Estimates from a network trained on simulations:

When vacancy-mediated lanthanum self-diffusion in triclinic W2La2O9 (ion charge: 3, path: the easiest) is calculated with ML-r2SCAN on a learned potential's paths, the E_m is 2.62 eV.
When Ta2TiSr2Cs2O10 (space group Fmm2, No. 42) is calculated with ML-r2SCAN, the hole effective mass is 2.92 m₀.
When Mg7Sc8AgAu16 (space group P3m1) is calculated with ML-r2SCAN, the modulus of rigidity (G) is 31.6 GPa.
We ran ML-r2SCAN on MoMgZn2O6 (space group P2_1/c, No. 14) (remark: without LO-TO splitting) and found that its ω_max(Γ) is 813 cm^-1.
We ran ML-r2SCAN+rVV10 on the TiAl(101)–CoSi(110) (FeSi structure) interface (remark: this method failed a lab check) and found that its separation work is 3.43 J m⁻².
We ran ML-r2SCAN+rVV10 on monolayer GaS on Cr(110) and found that its energy per unit area to separate the interface into unrelaxed slabs is 1.52 J m⁻².
When a (001)-oriented AuCuSe surface (space group C2/m, No. 12) is calculated with an ML model of the study of adsorption in HSE06+D4 (starting from r2SCAN's structures), the adsorption energy of oxygen from HSE06 with the D4 dispersion correction is 2.66 eV.
When InGaP2(001) contacted by WIr is calculated with ML-r2SCAN with HSE06 band edges (remark: this method failed a lab check), the n-type SBH is 0.81 eV.
When a-Ge0.54Al0.46O1.77 is calculated with ML-r2SCAN+rVV10 (remark: a learned potential made the glass), the density (d) is 3.80 g/cm³.
We ran ML-HSE06+SOC on the InP/In0.4375Al0.5625As0.875P0.125 heterojunction, strained to In0.75Al0.25As (001) (remark: this method failed a lab check) and found that its conduction band offset (In0.4375Al0.5625As0.875P0.125 relative to InP) is 0.32 eV.
When Ba5Ge2N6 (space group P212121) is calculated with ML-r2SCAN (remark: without LO-TO splitting), the ω_max(Γ) is 685 cm^-1.
When diamond(100) contacted by CuAl is calculated with ML-r2SCAN, the interface energy is 3.89 J m⁻².
When CuInCd2TeS3 (space group P-1, No. 2) is calculated with ML-HSE06, the estimated bandgap is 1.22 eV.
We ran ML-HSE06 on a (010)-oriented C6H6NO8PrS surface (space group P-1, No. 2) (from the bulk band edges) (remark: 4f levels left out) and found that its ionisation energy is 7.30 eV.
We ran ML-BEEF-vdW, on RPBE's structures on the (110) surface of Ru2SiGe (space group Fm-3m) and found that its BEEF-vdW sulfur adsorption energy E_ads is -1.13 eV.
When CuNi2As3O12 (space group P-1, No. 2) is calculated with ML-r2SCAN+U, the CBM effective mass is 7.8 m₀.
We ran ML-r2SCAN+rVV10 on AlInGa14As16 (space group C2/c) and found that its direction-averaged phonon thermal conductivity of the isotopically pure crystal at room temperature from the Boltzmann transport equation with r2SCAN is 20.6 W/mK.
When LiSbO2 (space group C2/c) is calculated with ML-r2SCAN, the high-frequency dielectric constant ε_∞ (r2SCAN) is 4.29.
We ran ML-r2SCAN with HSE06's shift on amorphous Zr90Zn10 oxynitride with 20% N (remark: a learned potential made the glass; this method failed a lab check) and found that its estimated E_g (Tauc) is 3.61 eV.
When Ca3GeS4 (space group Fmm2, No. 42) is calculated with ML-DD-r2SCANH with spin-orbit coupling, the estimated bandgap is 2.15 eV.
We ran ML-HSE06+SOC on the Si0.3125Ge0.6875/Si0.78125Ge0.21875 heterojunction, strained to Si0.75Ge0.25 (001) (remark: this method failed a lab check) and found that its conduction band offset (Si0.78125Ge0.21875 relative to Si0.3125Ge0.6875) is -0.23 eV.
We ran ML-r2SCAN+rVV10 on the (0001) surface of Nb3WS6 (space group P63/mcm) and found that its surface formation energy is 1.16 J m⁻².
When CoGa(110)/Ba3GeO(010) is calculated with ML-r2SCAN+rVV10 (remark: this method failed a lab check), the ideal work of separation (W_sep) is 1.19 J m⁻².
We ran ML-r2SCAN on a learned potential's paths on O migration by the vacancy mechanism in Ba5Nb4O15 (space group P-3m1) (charge: -2, path: the easiest) and found that its E_m is 1.07 eV.